Estimates, from a fitted model

Table. ML-estimated Debye characteristic temperature [kelvin].
AlIr<sub>3</sub>Ge<sub>2</sub> 292
Tm<sub>2</sub>Sb<sub>7</sub>N<sub>2</sub> 216
LaSmSi7 402
As0.97Cu0.03 250
Nb2.95Mo0.05Ge (Pm-3n) 313
La<sub>2</sub>ZnPbO<sub>6</sub> 338
SiB<sub>2</sub>Pd<sub>5</sub> 295
Zr<sub>2</sub>Al<sub>0.64</sub>Sb<sub>0.36</sub>C 476
SrPtAl 225
LiCo<sub>2</sub>As<sub>2</sub> 298
La<sub>6</sub>ZnBi<sub>15</sub> 148
Si<sub>2</sub>Ru 600
Rb<sub>2</sub>Ni<sub>12</sub>As<sub>7</sub> 291
SiW<sub>3</sub> 435
PtTaS 254
Fe0.47Ni0.53 434
Ce<sub>7</sub>Si<sub>2</sub>Pd<sub>4</sub> 185
CeZn<sub>13</sub> 341
FeBiPSe 205
Cd2EuPd2 (Pnma) 187
GaAs<sub>0.988</sub>Sb<sub>0.012</sub> 343
FeSn<sub>0.3</sub>Cu<sub>1.6</sub>O<sub>4</sub> 480
CeNi<sub>2</sub>P<sub>0.67</sub>Sn<sub>1.33</sub> 285
La<sub>0.9</sub>Cs<sub>0.1</sub>AgSb<sub>2</sub> 247
NdAs2Au 233
K<sub>19.2</sub>Na<sub>4.8</sub>Si<sub>136</sub> 486
Co<sub>3</sub>Cu<sub>2</sub> 403
Y2GaSbPd2 258
Al<sub>1.8</sub>Ga<sub>0.2</sub>Se<sub>3</sub> 263
Na<sub>5</sub>Co<sub>2</sub>Se<sub>5</sub> 205
Re<sub>0.81</sub>Rh<sub>0.19</sub> 415
S<sub>0.05</sub>Se<sub>0.95</sub> 150